Surrogate-model predictions

{"compound": "monoclinic HfO2", "system": "Ni_Hf-S_O complex", "method": "ML-HSE06", "complex binding energy for total charge +6 [eV]": 2.79}
{"compound": "monoclinic ZrO2", "system": "nearest-neighbor pair of interstitial N and Cl at an O site", "method": "ML-HSE06", "binding energy (positive if they attract) (Fermi level at the host's own trapped hole's level) [eV]": -0.74}
{"compound": "wurtzite GaN", "system": "complex of a beryllium atom occupying a gallium site and iodine at a nitrogen site", "method": "ML-estimated HSE06", "binding energy in the neutral charge state [eV]": 4.49}
{"compound": "4H-SiC", "system": "1NN complex of one Zn atom in place of a host Si atom with Na occupying one C site", "method": "estimated HSE06", "defect-pair binding energy for Na_C(+2) + Zn_Si(0) → Na_C–Zn_Si(+2) [eV]": 3.32}